ML-r2SCAN gives Sb$_4$Se$_3$SO$_2$ [P312] an effective mass of electrons of 0.32 m_0.
ML-HSE06 gives Sb$_5$Fe$_2$O$_{12}$ [C2/m] an effective mass of electrons of 2.33 m_0.
ML-r2SCAN predicts that CaHf5O11 [Cmcm] has an effective mass of electrons of 1.65 m_0.
ML-r2SCAN+rVV10 predicts that C$_{12}$H$_{10}$Cl$_2$Li$_2$Se$_2$ [Cc] has an effective mass of electrons of 3.3 m_0.
ML-r2SCAN+rVV10 predicts that NaLiAl$_2$H$_8$ [P2$_1$] has an effective mass of electrons of 0.72 m_0.
ML-r2SCAN predicts that Rb$_2$GaO$_2$(OH) [Pnma] has an effective mass of electrons of 0.42 m_0.
ML-r2SCAN+rVV10 gives C$_9$H$_{13}$NO$_6$Se [P2$_1$] an effective mass of electrons of 5.2 m_0.
ML-r2SCAN+rVV10 predicts that Pb$_3$(BO$_3$)$_2$ [C2/m] has an effective mass of electrons of 0.68 m_0.
ML-r2SCAN+rVV10 gives Ag2ZnCl4 [Fd-3m] an effective mass of electrons of 0.33 m_0.
ML-r2SCAN gives Na$_2$ScSbSe$_4$ [P2/m] an effective mass of electrons of 0.63 m_0.
ML-r2SCAN predicts that Li$_4$CoO$_5$ [I4] has an effective mass of electrons of 5.2 m_0.
ML-r2SCAN+rVV10 gives C$_{10}$H$_{16}$Br$_3$HgN [P-1] an effective mass of electrons of 2.30 m_0.
ML-r2SCAN+rVV10 predicts that C$_{12}$H$_{12}$N$_{10}$O$_{10}$S$_2$Zn [P-1] has an effective mass of electrons of 10.1 m_0.
ML-r2SCAN gives Ag$_3$GaI$_4$ [Cmcm] an effective mass of electrons of 0.44 m_0.
ML-r2SCAN gives RbZn4Ga5SiO14 [P-1] an effective mass of electrons of 0.36 m_0.
ML-r2SCAN predicts that Li$_5$AlSe$_4$ [Pbca] has an effective mass of electrons of 0.38 m_0.
ML-r2SCAN+U predicts that Co3Ni2Bi8O18 [Pccm] has an effective mass of electrons of 1.56 m_0.
ML-r2SCAN predicts that Ba4ZrN4 [P-1] has an effective mass of electrons of 0.75 m_0.
ML-r2SCAN+rVV10 gives Ba2Ce3InS9 [Cmce] an effective mass of electrons of 26.2 m_0.
ML-r2SCAN+rVV10 predicts that La$_2$GeS$_4$ [P2$_1$/m] has an effective mass of electrons of 0.63 m_0.
ML-r2SCAN, without spin-orbit coupling, over all directions predicts that Dy$_2$Mo$_3$O$_{12}$ [P-42$_1$m] has an effective mass of electrons of 1.89 m_0.
ML-r2SCAN+rVV10 predicts that La$_2$Al$_2$Bi$_7$WO$_{21}$ [P-1] has an effective mass of electrons of 3.1 m_0.
ML-r2SCAN gives Na$_3$InS$_3$ [C2/c] an effective mass of electrons of 0.32 m_0.
ML-r2SCAN+rVV10 predicts that C24H34O2S2 [P-1] has an effective mass of electrons of 5.1 m_0.
ML-r2SCAN predicts that PbPO$_2$Cl [P2$_1$2$_1$2$_1$] has an effective mass of electrons of 1.76 m_0.
ML-r2SCAN+rVV10 predicts that O$_{15}$H$_9$N [Fdd2] has an effective mass of electrons of 19.1 m_0.
ML-r2SCAN predicts that LiCrGeO$_4$ [P4$_1$22] has an effective mass of electrons of 1.35 m_0.
ML-r2SCAN+U gives Na2Ni2PtO6 [C2/m] an effective mass of electrons of 3.1 m_0.
ML-r2SCAN+U predicts that NH4NiPO4·H2O [Pmn21] has an effective mass of electrons of 22.3 m_0.
ML-r2SCAN+rVV10 gives Ba$_2$Sr$_4$Te$_2$Se$_3$O [C222$_1$] an effective mass of electrons of 0.47 m_0.
ML-r2SCAN+U+rVV10 predicts that SnMn$_5$Cl$_{12}$ [C2/m] has an effective mass of electrons of 2.63 m_0.
ML-r2SCAN+U gives Ca$_2$Mn$_3$O$_8$ [R-3m] an effective mass of electrons of 1.88 m_0.